These calculated values have been blurred a little, so none is exact.

Entry for an Al–F defect pair (AlZr–FO) in m-zirconia: approximate r²SCAN lowest energy found relative to the nearest pair (charge 0, 4.91 Å apart) = about 0.3 eV.
According to approximate r²SCAN, the lowest energy found relative to the nearest pair (charge -1, 3.57 Å apart) for a C–Si defect pair (CO–SiGa) in beta-gallium oxide equals 0.2 eV.
Question: For a C–Sc defect pair (CO–ScHf) in ordered Hf0.5Zr0.5O2 (Pc, no. 7, atomically ordered alloy), what is the lowest energy found relative to the nearest pair (charge -3, 4.17 Å apart) in approximate r²SCAN? Answer: -0.40 eV.
With exchange and correlation described by approximate r²SCAN, the lowest energy found relative to the nearest pair (charge -1, 3.08 Å apart) for a B–C defect pair (BAl–CN) in aluminum nitride is 0.84 eV.
The short answer is that the approximate r²SCAN lowest energy found relative to the nearest pair (charge -3, 3.89 Å apart) for a B–Mg defect pair (BSi–MgSi) in β-silicon nitride (P6_3/m, no. 176) is about -0.11 eV.
Q: What is the approximate r²SCAN lowest energy found relative to the nearest pair (charge -2, 2.99 Å apart) for a Be–C defect pair (BeB–CN) in zinc-blende boron nitride? A: -1.35 eV.
Estimated lowest energy found relative to the nearest pair (charge 0, 4.63 Å apart) for a N–Ta defect pair (NO–TaZr) in monoclinic zirconia (approximate r²SCAN): 0.33 eV.
With exchange and correlation described by approximate r²SCAN, the lowest energy found relative to the nearest pair (charge +1, 4.37 Å apart) for a Ga–Ge defect pair (GaAl–GeAl) in aluminum nitride is about -0.18 eV.
With the approximate r²SCAN functional, the lowest energy found relative to the nearest pair (charge +2, 4.14 Å apart) for a F–F defect pair (FO–FO) in zircon-type hafnium silicate works out to 0.09 eV.
Property: lowest energy found relative to the nearest pair (charge +2, 4.83 Å apart); system: a F–Sb defect pair (FO–SbSn) in rutile tin dioxide; approximate r²SCAN value: about -0.5 eV.
The approximate r²SCAN functional places the lowest energy found relative to the nearest pair (charge -1, 3.92 Å apart) for F on O's site next to Sr on Hf's site in monoclinic HfO2 (P21/c) at 0.37 eV.
The approximate r²SCAN result for the lowest energy found relative to the nearest pair (charge -1, 3.86 Å apart) of a N–Y defect pair (NO–YAl) in corundum (alumina) is about 0.1 eV.
Approximate r²SCAN predicts the lowest energy found relative to the nearest pair (charge +1, 3.56 Å apart) for a Cl–Ga defect pair (ClO–GaAl) in α-alumina to be about 0.05 eV.
For a system consisting of a F–Zr defect pair (FO–ZrSc) in C-type scandium oxide, the approximate r²SCAN lowest energy found relative to the nearest pair (charge +2, 4.2 Å apart) is about -0.07 eV.
